Estimates for ideal, clean interfaces

According to ML-estimated r2SCAN+rVV10, the hexagonal Er(0001)/tetragonal IrO₂(101) interface has a separation work of 5.8 J/m².